Estimated by a model fitted to DFT

## CsH(100) with a WSi2(001) overlayer
ML-estimated r²SCAN+rVV10 results
remark: this method failed a lab check: work of separation
work per unit area to separate the interface into two free surfaces: 0.5 J/m²

## Cu3Al(001) with a Pt3Te4(0001) overlayer
ML-estimated r²SCAN+rVV10 results
work per unit area to separate the interface into two free surfaces: 1.2 J/m²

## TiAl3(001) with a HfB2(0001) overlayer
ML-estimated r²SCAN+rVV10 results
work per unit area to separate the interface into two free surfaces: 5.3 J/m²

## MgSc2S4(100) with a HoTl(110) overlayer
ML-estimated r²SCAN+rVV10 results
remark: this method failed a lab check: work of separation
work per unit area to separate the interface into two free surfaces: 1.4 J/m²

## CdZnTe2(100) [zincblende (110)] with a MgSe2(110) overlayer
ML-estimated r²SCAN+rVV10 results
work per unit area to separate the interface into two free surfaces: 0.8 J/m²

## BaS3(100) with a Nb4N5(100) overlayer
ML-estimated r²SCAN+rVV10 results
remark: this method failed a lab check: work of separation
work per unit area to separate the interface into two free surfaces: 2.3 J/m²

## Sr2Ru3O10(10-1) with a ZrSi2(010) overlayer
ML-estimated r²SCAN+rVV10 results
work per unit area to separate the interface into two free surfaces: 4.8 J/m²

## LaNbO4(010) with a MgAu(111) overlayer
ML-estimated r²SCAN+rVV10 results
remark: this method failed a lab check: work of separation
work per unit area to separate the interface into two free surfaces: 0.9 J/m²

## Co2Si(101) with a LaCu2(10-10) overlayer
ML-estimated r²SCAN+rVV10 results
work per unit area to separate the interface into two free surfaces: 3.7 J/m²

## Pm-3m YPt3(100) on Fddd Sc2Te3(001)
ML-estimated r²SCAN+rVV10 results
remark: this method failed a lab check: work of separation
work per unit area to separate the interface into two free surfaces: 1.9 J/m²

## AgMg(110) on Na2O(111) (antifluorite structure)
ML-estimated r²SCAN+rVV10 results
remark: this method failed a lab check: a work of adhesion's change between two substrates
reversible work per unit area to separate the interface into two free surfaces: 0.7 J/m²

## Ta(100) with a PdSb2(100) overlayer
ML-estimated r²SCAN+rVV10 results
work per unit area to separate the interface into two free surfaces: 3 J/m²

## WSe2(0001) with a LaInO3(100) overlayer
ML-estimated r²SCAN+rVV10 results
work per unit area to separate the interface into two free surfaces: 0.4 J/m²

## Ga(010)/GeO2(101) (rutile structure) interface
ML-estimated r²SCAN+rVV10 results
remark: this method failed a lab check: a work of adhesion's change between two substrates
reversible work per unit area to separate the interface into two free surfaces: 1.7 J/m²

## Ir2Si(010) with a V2AlC(0001) overlayer
ML-estimated r²SCAN+rVV10 results
work per unit area to separate the interface into two free surfaces: 5.8 J/m²

## P63/mmc Ti2GaN(10-10) on Fm-3m LaMg3(110)
ML-estimated r²SCAN+rVV10 results
work per unit area to separate the interface into two free surfaces: 1.7 J/m²